crystal	method	remark	effective work function [eV]
V$_{3}$Ba/amorphous ZrO$_{2}$ gate stack	ML-r2SCAN meta-GGA	a learned potential made the glass; this method failed a lab check	3.6
crystalline Tc/amorphous ZrO$_{2}$ gate stack	ML-r2SCAN meta-GGA	a learned potential made the glass; this method failed a lab check	4.2
crystalline Ti$_{3}$MoC$_{4}$/amorphous HfO$_{2}$ gate stack, interfacial oxygen 4.5 nm⁻²	ML-r2SCAN meta-GGA	a learned potential made the glass; this method failed a lab check	3.8
crystalline TaZrN2 on amorphous Al2O3	ML-r2SCAN meta-GGA	a learned potential made the glass; this method failed a lab check	4.5
Bi$_{3}$Rh/amorphous ZrO$_{2}$ gate stack, interfacial oxygen 7 nm⁻²	ML-r2SCAN meta-GGA	a learned potential made the glass; this method failed a lab check	5.0
crystalline Fe/amorphous ZrO$_{2}$ gate stack	ML-r2SCAN meta-GGA	a learned potential made the glass; this method failed a lab check	4.3
Ti3Pt on amorphous HfSiO4 with 7 O/nm² between them	ML-r2SCAN meta-GGA	a learned potential made the glass; this method failed a lab check	4.1
WTa/amorphous Al$_{2}$O$_{3}$ gate stack	ML-r2SCAN meta-GGA	a learned potential made the glass; this method failed a lab check	3.9
ZnSi on amorphous ZrO2	ML-r2SCAN meta-GGA	a learned potential made the glass; this method failed a lab check	3.9
largely disordered Pb/amorphous HfSiO$_{4}$ gate stack, interfacial oxygen 7 nm⁻²	ML-r2SCAN meta-GGA	a learned potential made the glass; this method failed a lab check	4.9
BiW/amorphous HfO$_{2}$ gate stack	ML-r2SCAN meta-GGA	a learned potential made the glass; this method failed a lab check	4.2
LaZr/amorphous ZrO$_{2}$ gate stack	ML-r2SCAN meta-GGA	a learned potential made the glass; this method failed a lab check	3.6
Pt$_{3}$Zn/amorphous ZrO$_{2}$ gate stack	ML-r2SCAN meta-GGA	a learned potential made the glass; this method failed a lab check	4.8
crystalline Ir$_{3}$Zr/amorphous Al$_{2}$O$_{3}$ gate stack	ML-r2SCAN meta-GGA	a learned potential made the glass; this method failed a lab check	4.6
Sb$_{3}$Al/amorphous ZrO$_{2}$ gate stack	ML-r2SCAN meta-GGA	a learned potential made the glass; this method failed a lab check	3.9
Ga$_{3}$Cr/amorphous HfSiO$_{4}$ gate stack, interfacial oxygen 7 nm⁻²	ML-r2SCAN meta-GGA	a learned potential made the glass; this method failed a lab check	4.7
Al$_{3}$Co/amorphous ZrO$_{2}$ gate stack	ML-r2SCAN meta-GGA	a learned potential made the glass; this method failed a lab check	3.6
AuBi/amorphous ZrO$_{2}$ gate stack	ML-r2SCAN meta-GGA	a learned potential made the glass; this method failed a lab check	4.3
La3Hf on amorphous SiO2	ML-r2SCAN meta-GGA	a learned potential made the glass; this method failed a lab check	3.1
Zn$_{3}$Al/amorphous ZrO$_{2}$ gate stack, interfacial oxygen 4.5 nm⁻²	ML-r2SCAN meta-GGA	a learned potential made the glass; this method failed a lab check	3.9
HfIr/amorphous Al$_{2}$O$_{3}$ gate stack, interfacial oxygen 4.5 nm⁻²	ML-r2SCAN meta-GGA	a learned potential made the glass; this method failed a lab check	4.2
crystalline Pt3Mg on amorphous Al2O3	ML-r2SCAN meta-GGA	a learned potential made the glass; this method failed a lab check	4.9
crystalline Nb$_{3}$WC$_{4}$/amorphous ZrO$_{2}$ gate stack	ML-r2SCAN meta-GGA	a learned potential made the glass; this method failed a lab check	4.1
crystalline TaZrC2 on amorphous HfSiO4 with 7 O/nm² between them	ML-r2SCAN meta-GGA	a learned potential made the glass; this method failed a lab check	4.0